Estimated by a model fitted to DFT

ML-predicted HSE06 gives interstitial Fe neighboring a Ga vacancy defect in zincblende GaAs (remark: shallow levels aren't counted) an E(1−/2−) - E_VBM of 0.6 eV.
surrogate HSE06 gives interstitial Na neighboring a substitutional Cd impurity at the Hf site in monoclinic HfO₂ (remark: shallow levels aren't counted) an E(1+/0) - E_VBM of 0.82 eV.